# Surrogate-model predictions for possibly hypothetical materials (not simulated directly)

compound; symmetry; theory; E_form [eV per atom]
Ba₄Te₃As₄P; P3m1; ML-r²SCAN+rVV10; -1.19
Ba₃La₃Hf₄Al₄Pt₂Rh₂; C2/m; ML-r2SCAN; -0.60